Approximate values from a learned model for known or invented materials:

Calculations on Rb4MgCd3Cl12 (space group P-4) with ML-HSE06+D3 yield an estimated band gap of 4.58 eV.